Machine-learning estimates for possibly hypothetical materials.

[ML-HSE06 + SOC] junction between Zn0.125Mg0.875S0.8125Te0.1875 and InAlP (In content 87.5%), strained to InP (001) (remark: this method failed a lab check): hole barrier from the first layer into the second = -0.78 eV
[ML-r2SCAN with HSE06 band edges] cubic Li2MgSi [P-43m, cubic], Al dopant on a Si site (remark: further charges may be stable): transition level above valence band (0/-1) = 0.01 eV
[ML-r2SCAN with HSE06's shift] amorphous Si56Cu26Hf18 oxide (remark: a learned potential made the glass; this method failed a lab check): estimated Tauc gap = 4.70 eV
[ML-r2SCAN on a learned potential's paths] orthorhombic La4Bi5 [Pbam, orthorhombic], La diffusion via vacancies, path: the easiest: migration barrier = 1.31 eV
[ML-r2SCAN+rVV10 with HSE06 band edges] film of TmTl(111) [Pm-3m] on ScPtSb(100) [F-43m] (remark: this method failed a lab check; 4f levels left out): electron barrier = 0.82 eV
[ML-r2SCAN] tetragonal LuZnSn2 [P4/nmm, tetragonal], neutral Zn vacancy defect, zinc chemical potential at its upper limit: formation energy = 0.41 eV
[ML-r2SCAN] PdZn/6H-SiC(0001) Schottky junction: interface energy = 1.69 J/m²
[ML-HSE06 + SOC] junction between AlGaN (Al content 25%) and In0.125Al0.375Ga0.5N, strained to AlN (0001) (remark: this method failed a lab check): electron barrier from the first layer into the second = -0.31 eV
[ML-HSE06 + SOC] In0.0625Al0.9375As0.8125P0.1875/Zn0.75Mg0.25S0.25Se0.75 on In0.125Ga0.875As(001) (remark: this method failed a lab check): hole barrier from the first layer into the second = 0.76 eV
[ML-r2SCAN+rVV10 with HSE06 band edges] triclinic Al2CF2 [P-1, triclinic], As dopant on a C site, Δμ at the growth limit of lowest defect ΔHf (remark: further charges may be stable): formation energy with Fermi level in mid gap = 2.12 eV
[ML-r2SCAN] Li2MgSiO4(O2) [P21/m]: bulk modulus = 93 GPa
[ML-r2SCAN] monoclinic CsSeO2Cl [P21/m, monoclinic]: hole mass = 1.18 m_e